Output of a DFT surrogate for materials that may not exist (not first-principles results):

Calculations on a stack with a mixed oxide of holmium (75%) and indium (25%) between amorphous SiO₂ and amorphous HfO₂ with ML-r2SCAN (remark: a learned potential made the glass; this method failed a lab check; the HfO2 is largely crystalline) yield a threshold-voltage change (ΔVTH) of -0.281 V.

Calculations on a stack with a mixed oxide of scandium (50%) and technetium (50%) between amorphous SiO₂ and amorphous HfO₂ with ML-r2SCAN (remark: a learned potential made the glass; this method failed a lab check; the HfO2 is largely crystalline) yield a threshold-voltage change (ΔVTH) of -0.217 V.

With ML-r2SCAN, we obtain for a stack with a mixed oxide of barium (75%) and mercury (25%) between amorphous SiO₂ and amorphous HfO₂ (remark: a learned potential made the glass; this method failed a lab check; the HfO2 is largely crystalline) a threshold-voltage change (ΔVTH) of -1.318 V.

Calculations on amorphous SiO2/HfO2 with an oxide layer of 75% U and 25% Sc with ML-r2SCAN (remark: a learned potential made the glass; this method failed a lab check; the HfO2 is largely crystalline) yield a threshold-voltage change (ΔVTH) of -0.176 V.

With ML-r2SCAN, we obtain for a stack with a mixed oxide of boron (50%) and tellurium (50%) between amorphous SiO₂ and amorphous HfO₂ (remark: a learned potential made the glass; this method failed a lab check; the HfO2 is largely crystalline) a threshold-voltage change (ΔVTH) of -0.737 V.

Calculations on an amorphous SiO₂/HfO₂ stack with an oxide layer whose cations are 50% tantalum and 50% tungsten at a combined areal density of 3.6×10¹⁴ cm⁻² with ML-r2SCAN (remark: a learned potential made the glass; this method failed a lab check; the HfO2 is largely crystalline) yield a threshold-voltage change (ΔVTH) of -0.231 V.

Calculations on a stack with a mixed oxide of neodymium (75%) and lutetium (25%) between amorphous SiO₂ and amorphous HfO₂ with ML-r2SCAN (remark: a learned potential made the glass; this method failed a lab check; the HfO2 is largely crystalline) yield a threshold-voltage change (ΔVTH) of -0.497 V.

With ML-r2SCAN, we obtain for a stack with a mixed oxide of calcium (50%) and zirconium (50%) between amorphous SiO₂ and amorphous HfO₂ (remark: a learned potential made the glass; this method failed a lab check; the HfO2 is largely crystalline) a threshold-voltage change (ΔVTH) of -0.494 V.